Machine-learning estimates, not calculations

When a Pm-3m TlBr (100)/Cmc21 Cs2S3 (010) junction is calculated with ML-r2SCAN+rVV10, the work of separation is 0.47 J/m².
We ran ML-r2SCAN+rVV10 on a P6/mmm HfB2 (0001)/Pm-3m ThRh3 (100) junction and found that its work of separation is 6.12 J/m².
We ran ML-r2SCAN+rVV10 on a P-3m1 La2O2S (0001)/Pm-3m BaZrO3 (100) junction and found that its work of separation is 1.27 J/m².
When a P6/mmm MgB2 (10-11)/F-43m AlSb (111)B junction is calculated with ML-r2SCAN+rVV10 (remark: this method failed a lab check: work of separation), the work of separation is 1.32 J/m².
When the NiSi2 (111)–Pt (111) interface is calculated with ML-r2SCAN+rVV10 (remark: this method has passed no lab check, and failed one on pairs that react), the work of separation is 4.11 J/m².
When I4/mcm Fe2B(101) on P-3m1 ZrS2(0001) is calculated with ML-r2SCAN+rVV10 (remark: this method failed a lab check: work of separation), the work of separation is 1.18 J/m².
We ran ML-r2SCAN+rVV10 on R32 Ni3S2(10-11) on P63/mcm Hf5Ge3(10-10) and found that its work of separation is 3.34 J/m².
When a P4/nmm Ta2Se (001)/P63/mmc Zr (10-10) junction is calculated with ML-r2SCAN+rVV10, the work of separation is 1.9 J/m².
We ran ML-r2SCAN+rVV10 on a P4/mmm FePt (100)/Fm-3m Ac (110) junction and found that its work of separation is 3.16 J/m².
When a P4/nmm ZrS (001)/P-43m Cu3NbS4 (100) junction is calculated with ML-r2SCAN+rVV10 (remark: this method failed a lab check: work of separation), the work of separation is 0.68 J/m².
We ran ML-r2SCAN+rVV10 on a P63/mmc Ti2AlC (0001)/Fm-3m Co2MnAl (100) junction and found that its work of separation is 4.64 J/m².
When Imm2 Cu2SnTe3(010) on Fm-3m RbF(100) is calculated with ML-r2SCAN+rVV10 (remark: this method failed a lab check: work of separation), the work of separation is 0.19 J/m².